These calculated values have been blurred a little, so none is exact.

Based on approximate r2SCAN, the metastable (-3/-2) defect level above the top of the valence band for Ge on Si's site next to P on Si's site in beta-Si3N4 (P63/m) (remark: Ge_Si–P_Si(-3) has rearranged away from the named sites; some electrons of Ge_Si–P_Si(-3) may be the host's own) is estimated at 3.8 eV.
In the approximate HSE06 description of the H interstitial ($\mathrm{H_{i}}$) in HfZrO$_4$ (#7, an ordered alloy), the metastable (0/+1) defect level above the top of the valence band is 5.21 eV.
For interstitial H in zinc-blende GaSb (F-43m) (remark: the host may rearrange around H_i(-1)), approximate HSE06 gives the metastable (-1/0) defect level above the top of the valence band as 0.4 eV.
This section concerns S on O's site next to W on Hf's site in monoclinic HfO2 (P21/c) (remark: S_O–W_Hf(+8) may not be converged; the host may rearrange around S_O–W_Hf(+8); a level of S_O–W_Hf may be missing), whose metastable (+7/+8) defect level above the top of the valence band in approximate r2SCAN is 0.56 eV.
Our approximate r2SCAN estimate of the metastable (+1/+2) defect level above the top of the valence band for an O vacancy ($\mathrm{V_{O}}$) in InGaZnO$_4$ (#10, an ordered alloy) is about 1.53 eV.
In approximate HSE06, the metastable (0/+1) defect level above the top of the valence band associated with a pair made of Zn incorporated on the In sublattice and N incorporated on the O sublattice ($\mathrm{Zn_{In}}$–$\mathrm{N_{O}}$) in c-In$_2$O$_3$ is about 2.85 eV.
Result for a pair made of an O vacancy and La incorporated on the Zr sublattice ($\mathrm{V_{O}}$–$\mathrm{La_{Zr}}$) in zircon (ZrSiO$_4$), approximate HSE06 level, metastable (0/+1) defect level above the top of the valence band: about 3.8 eV.
According to approximate HSE06, the metastable (-2/-1) defect level above the top of the valence band for Ca on Ga's site next to a vacancy of Ga in beta-Ga2O3 (C2/m) (remark: Ca_Ga–v_Ga can rearrange into a lower defect) equals about 3.18 eV.
In approximate r2SCAN, the metastable (-1/0) defect level above the top of the valence band associated with a pair made of F incorporated on the O sublattice and F incorporated on the O sublattice ($\mathrm{F_{O}}$–$\mathrm{F_{O}}$) in hafnon (HfSiO$_4$) (remark: F_O–F_O(0) has rearranged away from the named sites; the host may rearrange around F_O–F_O(0)) is about 5.4 eV.
For a pair made of the H interstitial and Al incorporated on the Sc sublattice ($\mathrm{H_{i}}$–$\mathrm{Al_{Sc}}$) in cubic Sc$_2$O$_3$ (#206), the approximate HSE06 metastable (0/+1) defect level above the top of the valence band is about 6.31 eV.
We consider Cl on O's site next to interstitial H in monoclinic ZrO2 (P21/c), for which the approximate r2SCAN metastable (+2/+3) defect level above the top of the valence band is about -0.73 eV.
We consider a pair made of N incorporated on the O sublattice and F incorporated on the O sublattice ($\mathrm{N_{O}}$–$\mathrm{F_{O}}$) in C-type Sc$_2$O$_3$ (remark: the host may rearrange around F_O–N_O(+5)), for which the approximate HSE06 metastable (+4/+5) defect level above the top of the valence band is about 0.8 eV.
For the metastable (-3/-2) defect level above the top of the valence band of a pair made of Mg incorporated on the Hf sublattice and C incorporated on the O sublattice ($\mathrm{Mg_{Hf}}$–$\mathrm{C_{O}}$) in o-HfO$_2$ (#29) (remark: C_O–Mg_Hf(-2) has rearranged away from the named sites; the host may rearrange around C_O–Mg_Hf(-2)), approximate HSE06 yields about 4.34 eV.
In the approximate HSE06 description of F on O's site next to a vacancy of N in Si2N2O (Cmc21) (remark: F_O–v_N can rearrange into a lower defect), the metastable (+1/+2) defect level above the top of the valence band is about 1.73 eV.
When a pair made of Sn incorporated on the Ga sublattice and C incorporated on the O sublattice ($\mathrm{Sn_{Ga}}$–$\mathrm{C_{O}}$) in β-Ga$_2$O$_3$ is treated with approximate HSE06, the metastable (+3/+4) defect level above the top of the valence band is about 2.1 eV.
According to approximate r2SCAN, the metastable (-1/0) defect level above the top of the valence band for a pair made of Si on a lattice site and As on a lattice site ($\mathrm{Si_{C}}$–$\mathrm{As_{C}}$) in cubic diamond (C) equals 3.78 eV.
